Estimates, from a fitted model

# ML-estimated bulk modulus B [GPa]; ML-estimated formation enthalpy per atom [eV/atom]; ML-estimated Debye temperature Θ_D [K]
CaScAg₂C₄N₅ | 37 -0.22 230
Nb8O | 200 -0.45 300
dimanganese nitride | 140 -0.38 490
Ag₂Te₀.₃Se₀.₇ | 61 -0.12 150
V-Zn-Cr-Sn compound V₈Zn₃CrSn₁₂ | 100 -0.12 310
Se₀.₈O₀.₂ | 13 -0.20 160
Sr₂Cu₂NiTe₂O₂ | 59 -1.41 200
KCd₃H₃Cl₄ | 17 -0.90 170
Sm₁.₁₉Bi₀.₈₁Ir₂O₇ (samarium bismuth iridium oxide) | 190 -1.78 360
Ru-W compound RuW₂ | 320 0.06 350
Li6Nd2Ge4C | 58 -0.52 360
AlNaS₂ (aluminum sodium sulfide) | 34 -1.47 320
MgBrF | 40 -2.82 310
Ta₅Ge₃ (tantalum germanide) [I4/mcm, tetragonal] | 210 -0.39 350
Co-Ni compound CoNi₄ | 190 -0.03 460
Y-Pd compound YPd₂ | 130 -0.85 270
SmFeS₃ (samarium iron sulfide) | 80 -1.48 310
Pr₆Nd₄S₁₅ (praseodymium neodymium sulfide) | 78 -2.37 290
Ge₆CCl₁₀O₈ | 13 -1.38 200
Zr₆AlSiC₄ | 160 -0.96 570
TiCo₂O₅ (titanium cobalt oxide) | 180 -2.05 580
SrCr₃Co₃N₄ (strontium chromium cobalt nitride) | 180 -0.51 520
SrMnH₉ (strontium manganese hydride) | 32 -0.16 430
Zr₃NiSe₇ (zirconium nickel selenide) | 59 -1.28 240
Mo-Ta compound Mo₀.₂Ta₀.₈ [Im3̄m, cubic] | 200 -0.09 280
Mo₃Sb₅.₇₇Te₁.₂₃ | 110 -0.16 280
Ca₃Hg₂H₆O₈ | 43 -1.66 270
InV₄Se₈ (indium vanadium selenide) | 79 -0.83 260
La2AlRh9 | 160 -0.49 290
MnV₃S₆ (manganese vanadium sulfide) | 69 -1.11 360
SrHf2 | 44 0.05 180
Ni₄P₂O₉ | 130 -1.93 570